Machine-learning estimates, not calculations

1. ZrO2 (space group P21/c), N migration by the interstitial mechanism, monoclinic, charge +1: estimated r2SCAN rate-limiting migration barrier 2.36 eV
2. rhombohedral LaAlO3 (space group R-3c), In at a site normally held by La adjacent to a single Cr interstitial: estimated HSE06 pair binding energy for a Fermi level at the conduction band's bottom 0.8 eV
3. 4H-SiC (space group P63mc), O on C's site next to Sc on Si's site: ML-predicted HSE06 energy gain upon O_C(0) + Sc_Si(-1) → O_C–Sc_Si(-1) 1.57 eV
4. corundum (Al2O3), Li occupying one Al site in the first coordination shell of Sr at a site normally held by Al: ML-predicted HSE06 (remark: shallow levels aren't counted) thermodynamic -2/-3 level above the valence band 2.66 eV
5. cubic diamond (C), interstitial Cu next to interstitial Fe: ML-HSE06 (remark: shallow levels aren't counted) position of the 0/-1 level above the VBM 4.81 eV
6. HfSiO4 (space group I41/amd), B_Si-P_Hf complex: ML-HSE06 binding energy evaluated at the conduction band's bottom -0.63 eV
7. monoclinic HfO2 (space group P21/c), nearest-neighbour pair of W occupying one Hf site and one Te atom in place of a host O atom: ML-estimated HSE06 binding energy (positive if they attract) (Fermi level at the conduction band's bottom) 1.41 eV
8. silicon, interstitial nickel beside cobalt in place of one silicon atom: estimated HSE06 binding energy (positive if they attract) (between neutral defects) 0.36 eV